Estimates, from a fitted model

# ML-estimated volume per atom [Å³/atom]
Ti₀.₁₅Nb₀.₅₆₇Zn₀.₂₅₄₇Cu₀.₀₂₈₃PbO₃ = 13.39
BP₂H₇O₇ = 9.66
Ca₂ZnWO₆ = 11.70
CrHgCl6 = 24.9
CrMoTe₃ = 24.0
R-3m Nd₂TeF₄ = 17.68
Ta₂MnBa₂O₈ = 13.88
Y4Mo(SeO)4 = 18.34
Ca₃MnCCoO₈ = 11.39
DyAgTeS = 25.6
NaHoSiO4 = 12.78
Ir₀.₄Cr₀.₆O₂ = 9.97
Na₅Er₄Pb₄O₁₆F = 13.57
Al₂RhC₄S₄F₇ = 18.18
TlInPt₂Te₃ = 26.4
K₄CaCl₆ = 29.8
Ba₂O₁₀Sb₂W = 14.80
Mn3H20C3N3 = 8.78
Rb₃ScCa₃P₁₀O₃₁ = 14.96
Co₃H₈O₂₂ = 10.78
KV2HF12 = 14.08
P-1 NH₄EuP₅OI₂ = 20.6
Ta₂Cu₂O₇ = 11.53
K₂GaSCl₃O₄ = 21.4
RbAgBr₂ = 31.4
MgTeO₄ = 10.98
HoNi₀.₉₉Co₀.₀₁Ge = 17.43
P21/c SrAu2F8 = 16.08
Sr₃MgZrP₄ = 25.6
SrTaGa₃O₈ = 13.57
PrSiNi₂ = 17.07
CaNiFeP₂H₃O₁₀ = 10.05